Machine-learning estimates, not calculations

Task: estimate the ML-predicted r2SCAN result for Si-site Lu with an adjacent Si vacancy, q = +3 in 3C-SiC.
Answer: migration energy 5.71 eV

Task: estimate the surrogate HSE06 result for the Al_Hf-Cu_Hf pair in monoclinic HfO2 (remark: shallow levels aren't counted).
Answer: ε(-1/-2) referenced to the valence band edge 1.41 eV

Task: estimate the estimated HSE06 result for Ca on Zr's site next to Te on O's site in monoclinic ZrO2 in P21/c.
Answer: fixed-charge binding energy for Ca_Zr(-2) + Te_O(0) → Ca_Zr–Te_O(-2) 0.53 eV

Q: What does ML-estimated HSE06 give for the Sc-on-Ga substitution with the K-on-Ga substitution as its nearest neighbour in wurtzite GaN in P63mc?
A: The reaction energy gain for K_Ga(+1) + Sc_Ga(0) → K_Ga–Sc_Ga(+1) is 0.14 eV.

Q: What does ML-HSE06 give for the W_Al-C_i pair in θ-Al2O3 in C2/m (remark: shallow levels aren't counted)?
A: The transition level above valence band (+1/0) is 3.89 eV.